Within ML-r2SCAN+rVV10, Ca2Ni3 [Im-3m] is found to have a states at Fermi level of 0.601 per eV per atom.